Estimated by a model fitted to DFT

[ML-r²SCAN+rVV10] cubic BeS(100)/hexagonal AlN(10-10): work per unit area to separate the interface into two free surfaces = 2.09 J/m2
[ML-r²SCAN+rVV10] orthorhombic Sc2Se3(001)/hexagonal CrSi2(10-10): work per unit area to separate the interface into two free surfaces = 1.41 J/m2